Values estimated by a neural network.

Task: estimate the ML-r2SCAN+rVV10 result for Sn₂Te₃ (R3̄m).
Answer: spectral reflectance R(λ) at 650 nm 43.3 %

Q: What does ML-r2SCAN meta-GGA give for La8AuSe4S3 (R-3m)?
A: The spectral reflectance R(λ) at 650 nm is 51.7 %.

Q: What does ML-r2SCAN meta-GGA give for AgGa₁₂Zn₂Ta₃ (Pmmm)?
A: The spectral reflectance R(λ) at 650 nm is 59.5 %.

Q: What does ML-r2SCAN meta-GGA give for Ir₄MgY₂As₃ (Pmmn)?
A: The spectral reflectance R(λ) at 650 nm is 47.0 %.